Estimated by a model fitted to DFT

* WSi<sub>2</sub>(110)/HfC(100): surrogate r2SCAN+rVV10 ideal work of separation 2.82 J/m²
* Ce(001)/C49-structured TiSi<sub>2</sub>(111): surrogate r2SCAN+rVV10 (remark: this method has passed no lab check, and failed one on pairs that react) ideal work of separation 3.01 J/m²
* I-42m Cu2CdSiTe4(001) on P42/ncm AuBr(001): surrogate r2SCAN+rVV10 ideal work of separation 0.34 J/m²
* Pm-3m LaPb3(110) on P-3m1 ZrTe2(0001): surrogate r2SCAN+rVV10 ideal work of separation 0.84 J/m²
* CuPd(110)/IrO<sub>2</sub>(101): surrogate r2SCAN+rVV10 (remark: this method has passed no lab check, and failed one on pairs that react) ideal work of separation 2.21 J/m²
* P63mc GaN(11-20) on F-43m ZnSe(110): surrogate r2SCAN+rVV10 ideal work of separation 0.79 J/m²
* MgCu<sub>2</sub>(110)/YPt<sub>3</sub>(100): surrogate r2SCAN+rVV10 ideal work of separation 3.82 J/m²
* P6/mmm MgB2(10-11) on C2/c Lu2SiO5(10-1): surrogate r2SCAN+rVV10 (remark: this method failed a lab check: work of separation) ideal work of separation 1.19 J/m²
* δ-NbN(100)/PtCoO<sub>2</sub>(11-20): surrogate r2SCAN+rVV10 ideal work of separation 2.67 J/m²
* Nb<sub>2</sub>GaC(0001)/Nb<sub>3</sub>Sn(110): surrogate r2SCAN+rVV10 ideal work of separation 4.6 J/m²
* Au(110)/ThN(100): surrogate r2SCAN+rVV10 ideal work of separation 2.46 J/m²
* Cu<sub>15</sub>Si<sub>4</sub>(110)/Nb(110): surrogate r2SCAN+rVV10 ideal work of separation 3.66 J/m²
* TiB(001)/FeGa<sub>3</sub>(001): surrogate r2SCAN+rVV10 (remark: this method failed a lab check: work of separation) ideal work of separation 3.77 J/m²
* PtTe(0001)/TaS<sub>2</sub>(0001): surrogate r2SCAN+rVV10 ideal work of separation 0.43 J/m²
* Ho(0001)/MgF<sub>2</sub>(100): surrogate r2SCAN+rVV10 (remark: this method failed a lab check: work of separation) ideal work of separation 0.91 J/m²
* Zr(0001)/CaF<sub>2</sub>(110): surrogate r2SCAN+rVV10 (remark: this method failed a lab check: a work of adhesion's change between two substrates) ideal work of separation 1.05 J/m²
* F-43m BP(111)B on P63/mmc InGaO3(0001): surrogate r2SCAN+rVV10 ideal work of separation 2.83 J/m²
* Fe(110)/RuO<sub>2</sub>(101): surrogate r2SCAN+rVV10 (remark: this method has passed no lab check, and failed one on pairs that react) ideal work of separation 3.77 J/m²
* PdTe(10-11)/Al(110): surrogate r2SCAN+rVV10 ideal work of separation 2.28 J/m²
* AgMg(110)/Al-terminated AlB<sub>2</sub>(0001): surrogate r2SCAN+rVV10 (remark: this method has passed no lab check, and failed one on pairs that react) ideal work of separation 1.94 J/m²
* Pt<sub>2</sub>Ge(10-11)/Ta(100): surrogate r2SCAN+rVV10 ideal work of separation 5.4 J/m²
* LaSn<sub>3</sub>(110)/K<sub>2</sub>SnCl<sub>6</sub>(100): surrogate r2SCAN+rVV10 (remark: this method failed a lab check: work of separation) ideal work of separation 0.72 J/m²
* PdGa(100)/CoSi(100): surrogate r2SCAN+rVV10 ideal work of separation 2.56 J/m²
* P4/mmm CuAu(001) on Pnma NiSi(111): surrogate r2SCAN+rVV10 ideal work of separation 3.52 J/m²